Machine-learning estimates, not calculations

α-Al2O3, nearest-neighbor pair of W on the Al site and Nb on the Al site by surrogate HSE06 -> binding energy of the pair in charge state 0 0.93 eV